- non-crystalline Ga2O3–SiO2–In2O3 (40 mol% Ga2O3, 40 mol% SiO2, 20 mol% In2O3): ML-r2SCAN+rVV10 (remark: a learned potential made the glass) elastic modulus (E) 96 GPa
- amorphous Ni60La40 oxynitride with 35% N: ML-r2SCAN+rVV10 (remark: a learned potential made the glass) elastic modulus (E) 81 GPa
- non-crystalline Al2O3–B2O3–SiO2 (36.6 mol% Al2O3, 26 mol% B2O3, 37.4 mol% SiO2): ML-r2SCAN+rVV10 (remark: a learned potential made the glass) elastic modulus (E) 76 GPa
- amorphous Si70Sr15B15 oxynitride with 59% N: ML-r2SCAN+rVV10 (remark: a learned potential made the glass) elastic modulus (E) 123 GPa